Output of a DFT surrogate (not calculations):

Ca2AlSiAs in P21/m, No. 11 was studied in ML-r2SCAN + SOC, where its energy separation of the spin-split conduction bands equals 0.0 meV.